Rough figures, taken from calculations and perturbed at random

approximate HSE06 gives As on the C site next to As replacing a C atom in diamond (remark: As_C–As_C(0) has rearranged away from the named sites; the host may rearrange around As_C–As_C(0); As_C–As_C(0) may not be converged; As_C–As_C(-1) has rearranged away from the named sites; the host may rearrange around As_C–As_C(-1); As_C–As_C(-1) may not be converged) a 0/-1 thermodynamic level (from VBM) of 3.88 eV. approximate HSE06 predicts that an yttrium atom occupying a calcium site paired with a V_Ca vacancy in α-CaF2 (remark: the host may rearrange around Y_Ca–v_Ca(+1); the host may rearrange around v_Ca(+1); a lower state of v_Ca(+1) may be missing) has a binding energy (Fermi level at the host's own trapped hole's level) of -0.1 eV. approximate HSE06 predicts that O on N's site next to a vacancy of N in wurtzite GaN has a binding energy for E_F pinned at mid-gap of -0.34 eV. approximate HSE06 gives one Zn atom in place of a host In atom as a nearest neighbour of a single Zn atom replacing In in bixbyite In2O3 (Ia-3) a depth of the 0/-2 level below the CBM of 0.55 eV. approximate HSE06 predicts that the C_O-V_O complex in alpha-Al2O3 (R-3c) (remark: C_O–v_O(+6) can rearrange into a lower defect; the host may rearrange around C_O–v_O(+6); C_O–v_O(+6) may not be converged; C_O–v_O(+5) can rearrange into a lower defect; C_O–v_O(+5) may not be converged) has an energy of the +6/+5 transition above the valence band top of 0.68 eV. approximate HSE06 predicts that a complex of hafnium at a zirconium site and a V_Zr vacancy in baddeleyite (ZrO2) (remark: the host may rearrange around Hf_Zr–v_Zr(-1); Hf_Zr–v_Zr can rearrange into a lower defect; the host may rearrange around v_Zr(-1); v_Zr can rearrange into a lower defect) has an energy released by the reaction Hf_Zr(0) + v_Zr(-1) → Hf_Zr–v_Zr(-1) of -0.15 eV. approximate HSE06 gives B atom at an interstitial site carrying total charge +3 in YF3 (orthorhombic) a migration barrier (along [0 1 0]) of 1.02 eV. approximate HSE06 predicts that a V_B vacancy paired with a H atom at an interstitial site in c-BAs has a binding energy for v_B(-1) + H_i(-1) → v_B–H_i(-2) of 2.13 eV. approximate HSE06 predicts that Al on Zr's site next to Y on Hf's site in HfZrO4 (Pc) (an ordered alloy) has a 0/-2 thermodynamic level (from VBM) of 1.19 eV. approximate HSE06 gives N on O's site next to Si on La's site in hexagonal La2O3 (P-3m1) a transition level above valence band (+3/+2) of 1.91 eV. approximate HSE06 gives the Y-on-Hf substitution with an extra Li atom between lattice sites as its nearest neighbour in monoclinic HfO2 a distance of the +1/0 level below the conduction band of 5.6 eV. approximate HSE06 gives a N_P substitution paired with Zn on the In site in zinc-blende InP a neutral-state association energy of 0.06 eV. approximate HSE06 gives Ti at a Si site beside an O atom occupying a C site in 4H-SiC a E_C − ε(+1/0) of 0.87 eV. approximate HSE06 predicts that the Ge_Al-Ti_Al pair in wurtzite AlN has a neutral-state association energy of 0.98 eV. approximate HSE06 predicts that an Al atom occupying a B site next to Mg substituting for B in bulk hexagonal BN (remark: Al_B–Mg_B(-1) is lower with its parts further apart) has a complex binding energy, Al_B(0) + Mg_B(-1) → Al_B–Mg_B(-1) of 1.09 eV. approximate HSE06 gives the Al_Ti-V_O pair in tetragonal SrTiO3 (I4/mcm) (remark: sensitive to the host's soft mode; the perfect host can distort, which the reference lacks) a complex binding energy, Al_Ti(-1) + v_O(+2) → Al_Ti–v_O(+1) of 0 eV.